crystal  symmetry  theory  bulk modulus B0 [GPa]
Cu4OI2  I-42m  ML-r2SCAN+rVV10  49.3
ScRuAl2  No. 11  ML-r2SCAN  122
Ra2CoSi2O7  No. 15  ML-r2SCAN+U  78
Zr7WMo8O32  No. 121  ML-r2SCAN+U  247
Zn3SeS2  I-4m2  ML-r2SCAN  73
Ra3Ge2B6O16  No. 2  ML-r2SCAN  75
Ca2Sb3AsSe8  P41212  ML-r2SCAN  30.8
Th21CrN25  Fm-3m  ML-r2SCAN  176